ML estimates for possibly hypothetical materials

Fr₃PaSe₄ (No. 65), (201) slab by ML-r²SCAN => valence band maximum below the vacuum level 3.78 eV
Zn₆Ag₉Hg₅ (No. 221) by ML-r²SCAN => rigidity modulus 17.4 GPa
Ru(0001) coating on SrF₂(111) by ML-r2SCAN+rVV10 with HSE06 band edges => Schottky barrier Φn 3.51 eV
Sc₂ZrRh₅B₂ (No. 127) by ML-r²SCAN => ħω_p 3.48 eV
amorphous Si-Zn-In-O (cation ratio Si:Zn:In = 46:45:9) by ML-r2SCAN+rVV10 (remark: a learned potential made the glass) => Young modulus 78 GPa
Mn₃Sb (No. 82), Mn–Sb antisite pair, charge: 0 by ML-r²SCAN => defect formation energy E_form of a closely spaced antisite pair 1.55 eV
ZrIr₂ contact on AlN(0001) by ML-r2SCAN with HSE06 band edges (remark: this method failed a lab check) => Schottky barrier Φn 3.06 eV
amorphous arsenic-antimony-selenium (19 at.% As, 25 at.% Sb and 56 at.% Se) by an ML model of a learned potential => density ρ 4.84 g cm⁻³
Sr₄CuSi₄SnGe₂ (No. 11) by ML-r²SCAN => average linear thermal expansivity at T = 300 K 13.4 10⁻⁶/K
MgSn₄As₅ (No. 105) by ML-HSE => predicted E_gap 0.00 eV
Cr2Pd9Sn (P4/mmm), (110) surface by an ML model of the study of adsorption in HSE06 (starting from r2SCAN's structures) => energy of hydrogen adsorption with the Heyd–Scuseria–Ernzerhof (HSE06) functional -0.66 eV
Ba₅TeS₄ (No. 12), (201) slab, from the bulk band edges by ML-HSE => valence band maximum below the vacuum level 4.60 eV
amorphous Ga-Ge-Zn-In-O (cation ratio Ga:Ge:Zn:In = 56:23:16:5) by ML-r²SCAN (remark: a learned potential made the glass) => static dielectric constant 11.0
BaMgGeSe2S2 (P-1) by ML-r2SCAN+rVV10 => predicted E_gap 2.32 eV
TbZnSbO (No. 129) by ML-r²SCAN => electron effective mass 0.38 m₀
Au4InSb3 (Immm), (112) surface by ML-r²SCAN => surface formation energy 0.49 J/m^2